These calculated values have been blurred a little, so none is exact

α-Al2O3, La at a site normally held by Al next to one C atom in place of a host Al atom | approximate HSE06 (remark: C_Al–La_Al(-3) has rearranged away from the named sites) | thermodynamic -2/-3 level above the valence band: 6 eV